HgK$_2$O$_8$S$_2$ (R$\bar{3}$m) was studied in ML-HSE06 hybrid DFT, where its optical dielectric constant equals 2.66. Within ML-r2SCAN meta-GGA, amorphous Al72S22Sc6 oxynitride with 32% N (remark: a learned potential made the glass) is found to have a predicted gap with tail states of 3.12 eV. Within ML-r2SCAN with HSE06 band edges, a platinum/zinc oxide (0001) Schottky junction (remark: this method failed a lab check) is found to have a Schottky barrier height for electrons of 1.07 eV. BiGaO$_3$/strontium stannate, pseudomorphic on Na$_{0.5}$Ag$_{0.5}$SbO$_3$(001) was studied in an ML model of a dielectric-dependent hybrid + SOC (remark: this method failed a lab check), where its CBM of SrSnO$_3$ relative to BiGaO$_3$ equals -0.12 eV.